Machine-learning estimates, not calculations

ZnTe, vacancy-assisted Sb on Zn sites (with V_Zn) in the -1 charge state, zinc-blende / estimated r2SCAN / migration enthalpy 1.57 eV
4H-SiC, complex of B replacing a Si atom and In in place of one C atom / estimated HSE06 / binding energy of the -1 complex 1.57 eV